Estimates, from a fitted model

Columns: ML-estimated band gap [eV]; ML-estimated static dielectric constant; ML-estimated highest phonon frequency [THz]
BaHBiO2 = 1.41 19.8 54.6
potassium phosphate tribasic = 6.10 6.9 30.9
SrZn2Ge2O7 = 4.41 9.1 26.0
Sr1.2348Ca0.5292H2.529I = 3.27 10.2 32.1
Bi2O0.6Se2.4 = 0.44 165 10.0
Mg0.63Cu0.37O (#225) = 1.73 11.4 18.5
AgBi0.56Br6Li2Sb0.44 = 2.27 16.0 7.70
Cs2Ga3AgSe6 = 2.05 8.7 8.59
Sn0.4Mn0.6Se = 1.14 29.1 6.08
Rb4Hf4GeSe12 = 1.52 18.4 8.27
In2FeS3.96O0.04 = 1.42 13.1 11.7
In1.42Cu0.58Se2.8 = 0.99 11.8 6.61
Cu3NbS3.61Se0.39 = 2.48 6.4 13.1
Y2PSe2 = 1.19 15.6 9.19
CePSe2O = 1.47 15.7 20.2
ZnO6ICl = 4.71 7.6 30.6
Ag2MnGeS4 (#31) = 2.32 9.0 11.9
Ba2Ca1.6Sr0.4Sb2O (#139) = 1.05 22.0 8.84
Ga0.0368Si0.0092Ge0.945N0.009 = 0.61 17.7 11.9
Ga0.04O2Ti0.96 = 3.27 53 24.7
K3YMgTa2Se9 = 1.81 12.8 9.64
Fe(AuO)2 = 1.07 13.6 17.0
Mo0.57Sn0.43S1.44Se0.56 = 1.21 15.2 12.5
Gd2AgAsSe2 = 1.05 19.1 6.25